To the reader: each result here is what a machine-learned model estimates the named functional would give, not a calculation or measurement. Some random noise has been added.

At the ML-r2SCAN level, the interfacial segregation energy for Mg at a site normally held by Si at the interface that Si(111) forms with Pt2Ga3 (remark: an idealized interface) is about -3.7 eV.
[ML-r2SCAN] The interfacial segregation energy (energy at the preferred interface site, taking the semiconductor interior as zero) for ZrAg (relaxed from COD 1509569) on Si(001) with Al on the Si sublattice at the interface (remark: an idealized interface) is -1.9 eV.
Within the ML-r2SCAN approximation, the interface segregation energy (referenced to the dopant inside the semiconductor, negative if the best interface site attracts it) for an interface between ZrGe and Si(001) containing the Hf_i defect (remark: an idealized interface) takes the value about -3.2 eV.
ML-r2SCAN bulk-to-interface transfer energy (dopant energy at the best interface site minus that in the semiconductor) for As on the Si sublattice at the Si(111) face beneath a layer of Nb3Ga (relaxed from COD 1522559) (remark: an idealized interface): -0.59 eV.
Our ML-r2SCAN estimate of the bulk-to-interface transfer energy (dopant energy at the best interface site minus that in the semiconductor) for the Al-on-Si substitution where V3Ge meets Si(001) (remark: an idealized interface) is -1.3 eV.
Question: For the amorphous Sc0.9Hf0.1O1.55/Si(001) interface with Na at an interstitial site (remark: an idealized interface; a learned potential made the glass), what is the interface segregation energy (lowest-energy interface site minus semiconductor bulk site) in ML-r2SCAN? Answer: -3.13 eV.
Estimated segregation energy per dopant atom for substitutional Al on the Si site at the plane of contact between Sc2Pt and Si(001) (remark: an idealized interface) (ML-r2SCAN): -1.0 eV.
Evaluating the interfacial segregation energy (energy at the preferred interface site, taking the semiconductor interior as zero) for an interstitial B atom at the junction of Nb and Si(110) (remark: an idealized interface) with ML-r2SCAN gives -3.47 eV.
What does ML-r2SCAN give for the segregation energy (minimum dopant energy over interface sites minus its energy within the semiconductor) of the Ti (hcp)/Ge(110) heterointerface hosting one Zn atom in place of a host Ge atom (remark: an idealized interface)? -1.5 eV.
This section concerns an extra Mo atom between lattice sites at the boundary between Si(111) and a film of ZrGe (remark: an idealized interface), whose dopant segregation energy in ML-r2SCAN is about -2.18 eV.
The ML-r2SCAN prediction for the segregation energy per atom (most stable interface position minus a position inside the semiconductor) of the N interstitial where TiNi2Ga meets Si(001) (remark: an idealized interface) is about -1.48 eV.
Using ML-r2SCAN, we find that the dopant segregation energy (best interface site relative to the semiconductor interior, negative if the interface is preferred) for one C atom in place of a host Ge atom at the plane of contact between Mo3Ge and Ge(111) (remark: an idealized interface) is about -1.6 eV.
For the F interstitial located at the SiGe(001)/Bi boundary (remark: an idealized interface), the segregation energy per atom (most stable interface position minus a position inside the semiconductor) expected from ML-r2SCAN is -0.5 eV.
